At the ML-r2SCAN with HSE06 band edges level, Zn vacancy in KZn4(PO4)3 [Pccn] (remark: further charges may be stable) shows a donor level (+1/0) above Ev of 0.68 eV.
According to ML-HSE06, a vacant O site in La₂O(CO₃)₂ [P4₂/m, #84] (remark: further charges may be stable) has a donor level (+1/0) above Ev of 3.18 eV.
At the ML-HSE06 level, a S-for-As substitution in GeSi₂As₃ [C2/m, #12] (remark: further charges may be stable) shows a donor level (+1/0) above Ev of 1.16 eV.
According to ML-r2SCAN+rVV10 with HSE06 band edges, a vacant Bi site in BiI₃ (bismuth iodide) [R3̄, #148] (remark: further charges may be stable) has a donor level (+1/0) above Ev of 0.96 eV.
At the ML-HSE06 level, a Ca-for-Ba substitution in Ba₂OTe [P4/nmm, #129] (remark: further charges may be stable) shows a donor level (+1/0) above Ev of 0.05 eV.
According to ML-HSE06, a vacant P site in ScSiP₃ [P2₁/c, #14] (remark: further charges may be stable) has a donor level (+1/0) above Ev of 0.97 eV.
At the ML-HSE06 level, a Te-for-S substitution in Bi₂S₃ (bismuth(III) sulfide) [C2/m, #12] (remark: further charges may be stable) shows a donor level (+1/0) above Ev of 0.57 eV.
At the ML-r2SCAN+rVV10 with HSE06 band edges level, a Fe-for-Hf substitution in HfS₂ (hafnium disulphide) [R3̄m, #166] (remark: further charges may be stable) shows a donor level (+1/0) above Ev of 0.30 eV.
At the ML-DD-RSH-CAM level, a vacant O site in ZrFe₂RuO₇ [P2₁/c, #14] (remark: further charges may be stable) shows a donor level (+1/0) above Ev of 1.98 eV.
According to ML-DD-RSH-CAM, a Si-for-Al substitution in La₄Al₂O₉ [P2₁/c, #14] (remark: further charges may be stable) has a donor level (+1/0) above Ev of 6.39 eV.
At the ML-DD-RSH-CAM level, Tb on Mg's site in MgZnSe2 [P3m1] (remark: further charges may be stable; 4f levels left out) shows a donor level (+1/0) above Ev of 3.37 eV.
According to ML-r2SCAN with HSE06 band edges, a Nb-for-W substitution in double perovskite calcium magnesium tungstate (remark: further charges may be stable) has a donor level (+1/0) above Ev of 0.87 eV.